Q: What does ML-r2SCAN give for MgGa4Al3(100) [P4/mmm, #123]?
A: The E_surf is 0.68 J/m2.

Task: estimate the ML-PBEsol result for Si2SnTe6(001) [Cmcm, #63].
Answer: E_surf 0.12 J/m2

Task: estimate the ML-r2SCAN result for Sn6AsSi(10-10) [P-6m2, #187].
Answer: E_surf 0.50 J/m2

Q: What does ML-r2SCAN give for KIn4(213) [I4/mmm, #139]?
A: The E_surf is 0.49 J/m2.

Q: What does ML-r2SCAN+rVV10 give for Na4BiPu3S8(0001) [R-3m, #166]?
A: The E_surf is 0.59 J/m2.

Task: estimate the ML-r2SCAN result for the (0001) surface of LiHfSe2 [R-3m].
Answer: E_surf 0.43 J/m2

Q: What does ML-r2SCAN give for the (11-20) surface of Mg12Ba4S15Se [R3m]?
A: The E_surf is 0.60 J/m2.

Task: estimate the ML-r2SCAN result for the (110) surface of PbBiO(AsO4) [C2/m, #12].
Answer: E_surf 0.38 J/m2

Q: What does ML-r2SCAN give for the (001) surface of NaGaGeO4 [P4122]?
A: The E_surf is 1.06 J/m2.

Q: What does ML-r2SCAN+rVV10 give for the (001) surface of TeF6 [Pnma]?
A: The E_surf is 0.10 J/m2.

Q: What does ML-r2SCAN+rVV10 give for the (001) surface of (ZrO)(O2) [P21/c]?
A: The E_surf is 0.65 J/m2.

Task: estimate the ML-RPBE result for the (100) surface of GaTe [I4/mcm].
Answer: E_surf 0.03 J/m2

Q: What does ML-r2SCAN give for Ca2AlGe2(310) [P4/mbm, #127]?
A: The E_surf is 0.83 J/m2.

Task: estimate the ML-r2SCAN result for Ca2Tb2V2Bi2O13(310) [C2, #5].
Answer: E_surf 0.80 J/m2

Task: estimate the ML-r2SCAN result for Ni6SiB2(011) [Immm, #71].
Answer: E_surf 2.23 J/m2

Q: What does ML-r2SCAN give for the (1-10) surface of Na6(XeO6)(O2) [P-1, #2]?
A: The E_surf is 0.36 J/m2.